Estimates for ideal, clean interfaces

surrogate r2SCAN+rVV10 run on Fm-3m CoSi2(111) on P42/mnm IrO2(110) finished: ideal work of separation = 3.19 J/m2
surrogate r2SCAN+rVV10 run on tetragonal WSi₂(001)/rhombohedral KBrO₃(112̄0) interface (remark: this method failed a lab check: work of separation) finished: ideal work of separation = 3.17 J/m2
surrogate r2SCAN+rVV10 run on orthorhombic VB(111)/cubic Yb(111) interface finished: ideal work of separation = 2.6 J/m2
surrogate r2SCAN+rVV10 run on Mn5Si3-type Ti₅Si₃(0001)/hexagonal Dy(101̄1) interface finished: ideal work of separation = 2.85 J/m2
surrogate r2SCAN+rVV10 run on tetragonal Zr₃Te(100)/hexagonal MoC(112̄0) interface finished: ideal work of separation = 4.11 J/m2
surrogate r2SCAN+rVV10 run on orthorhombic PtSi(101)/hexagonal AlB₂(0001) interface finished: ideal work of separation = 3.02 J/m2
surrogate r2SCAN+rVV10 run on rhombohedral NiS(112̄0)/hexagonal Nb₃Se₄(112̄0) interface finished: ideal work of separation = 0.79 J/m2
surrogate r2SCAN+rVV10 run on Pu2C3-type Y₂C₃(100)/CsCl-type PrMg(100) interface finished: ideal work of separation = 2.07 J/m2